Neural-network predictions for possibly hypothetical materials

We ran ML-r²SCAN on the (100) face of orthorhombic PtPd2Sn (Pmmn) and found that its work function φ is 4.85 eV.

When the (001) face of tetragonal AuFe4 (I4/m) is calculated with ML-r²SCAN, the work function φ is 4.20 eV.